Calculated results with some random noise added

monoclinic HfO₂, vacancy–In defect pair (VO–InHf) | approximate HSE06 | (−/2−) double acceptor level above the valence band: 5.15 eV